Approximate values from a learned model for materials that may not exist (not calculations)

## ZnP2S6 (C2/c, no. 15), aluminum on the zinc site
ML-r2SCAN with HSE06 band edges results
remark: further charges may be stable
(+1/0) thermodynamic transition level above the valence band edge: 1.6 eV

## InNbO4 (P2/c, no. 13), niobium-on-indium antisite defect
ML-HSE06 results
remark: further charges may be stable
(+1/0) thermodynamic transition level above the valence band edge: 4.1 eV

## CuAlCl4 (P-42c), interstitial Li
ML-DD-RSH-CAM results
remark: further charges may be stable
(+1/0) thermodynamic transition level above the valence band edge: 5.6 eV

## HfS2 (C2/c), Cl on S's site
ML-r2SCAN+rVV10 with HSE06 band edges results
remark: further charges may be stable
(+1/0) thermodynamic transition level above the valence band edge: 1.9 eV

## Y4GaN5 (Cmcm, no. 63), interstitial gallium
ML-r2SCAN with HSE06 band edges results
remark: further charges may be stable
(+1/0) thermodynamic transition level above the valence band edge: 1.4 eV

## S (P3_121, no. 152), hydrogen in an interstitial position
ML-r2SCAN+rVV10 with HSE06 band edges results
remark: further charges may be stable
(+1/0) thermodynamic transition level above the valence band edge: 0.9 eV

## Ba21Zn2Bi7IN8 (R-3m, no. 166), nitrogen-on-bismuth antisite defect
ML-HSE06 results
remark: further charges may be stable
(+1/0) thermodynamic transition level above the valence band edge: 0.4 eV

## stannite Ag2ZnSnS4, aluminum on the zinc site
ML-HSE06 results
remark: further charges may be stable
(+1/0) thermodynamic transition level above the valence band edge: 1.3 eV

## antifluorite Be2C, hydrogen in an interstitial position
ML-HSE06 results
remark: further charges may be stable
(+1/0) thermodynamic transition level above the valence band edge: 1.7 eV

## Mg8Se7S (F-43m, no. 216), interstitial sulfur
ML-HSE06 results
remark: further charges may be stable
(+1/0) thermodynamic transition level above the valence band edge: 0.4 eV

## Ir2MgO6 (P4_2/mnm, no. 136), interstitial oxygen
ML-r2SCAN with HSE06 band edges results
remark: further charges may be stable
(+1/0) thermodynamic transition level above the valence band edge: 0.6 eV

## SrPa2O6 (P-31m, no. 162), missing oxygen atom
ML-r2SCAN with HSE06 band edges results
remark: further charges may be stable
(+1/0) thermodynamic transition level above the valence band edge: 4.1 eV

## LiIn5O8 (P-42m), interstitial Li
ML-r2SCAN+rVV10 with HSE06 band edges results
remark: further charges may be stable
(+1/0) thermodynamic transition level above the valence band edge: 2.7 eV

## AgAl3As2Se2 (P-4m2, no. 115), cerium on the silver site
ML-r2SCAN with HSE06 band edges results
remark: further charges may be stable
(+1/0) thermodynamic transition level above the valence band edge: 1.8 eV

## Ca3Cd3Sn3Sb6P4 (P21), Cd on Sb's site
ML-r2SCAN+rVV10 with HSE06 band edges results
remark: further charges may be stable
(+1/0) thermodynamic transition level above the valence band edge: 0.3 eV

## Sr3In2P4 (Pnnm, no. 58), lithium on the strontium site
ML-r2SCAN+rVV10 with HSE06 band edges results
remark: further charges may be stable
(+1/0) thermodynamic transition level above the valence band edge: 0.0 eV